Machine-learning estimates, not calculations

formula & symmetry & system & functional & result \\
\hline
rhombohedral perovskite LaAlO3 & - & substitutional As on the Al sublattice next to Si replacing an O atom & ML-HSE06 & binding energy (positive if they attract) (As_Al(+2) + Si_O(0) → As_Al–Si_O(+2)) 1.3 eV \\
zinc-blende InP & - & nearest-neighbor pair of a Cu atom occupying an In site and Cl on the P site & ML-estimated HSE06 & binding energy (positive if they attract) (Fermi level at the valence band's top) 1.08 eV \\
monoclinic ZrO2 & - & B on Zr's site next to Ge on Zr's site & ML-HSE06 & binding energy associated with B_Zr(+1) + Ge_Zr(+1) → B_Zr–Ge_Zr(+2) 0.73 eV \\
diamond cubic Si & - & S_Si-Fe_i pair & ML-estimated HSE06 & binding energy of the complex formed via S_Si(+1) + Fe_i(+1) → S_Si–Fe_i(+2) 0.31 eV \\
monoclinic Ga2O3 & - & first-neighbour pair formed by the Co_i defect and substitutional Zr on the Ga site & estimated HSE06 & defect-pair binding energy for Zr_Ga(+1) + Co_i(+1) + 2 e⁻ → Zr_Ga–Co_i(0) -0.42 eV \\
litharge-type SnO & - & nearest-neighbor pair of Ti substituting for Sn and a Ga_O substitution & ML-estimated HSE06 & complex binding energy, Ga_O(+3) + Ti_Sn(0) → Ga_O–Ti_Sn(+3) 0.4 eV \\
GaSb-I & - & Br on the Sb site next to Li replacing a Ga atom & ML-HSE06 & binding energy (positive if they attract) (between neutral defects) 2.4 eV \\
bixbyite Y2O3 & - & F_O-K_i complex & ML-predicted HSE06 & binding energy (positive if they attract) (F_O(-1) + K_i(+1) → F_O–K_i(0)) 0.64 eV \\
InGaZnO4 & P2/m & 1NN complex of As at a site normally held by Ga with a single P atom replacing In, an ordered alloy & ML-predicted HSE06 & binding energy when E_F lies at the valence band's top -0.79 eV \\
zinc-blende GaAs & - & V_As-Li_i pair & ML-estimated HSE06 & energy gain upon v_As(-1) + Li_i(+1) → v_As–Li_i(0) 0.77 eV \\
wurtzite GaN & - & nearest-neighbor pair of sodium substituting for gallium and substitutional fluorine on the nitrogen sublattice & estimated HSE06 & binding energy for F_N(+2) + Na_Ga(-1) → F_N–Na_Ga(+1) 2.21 eV \\
wurtzite ZnO & - & zinc vacancy beside silver replacing a zinc atom & surrogate HSE06 & fixed-charge binding energy (q = -1) 0.68 eV \\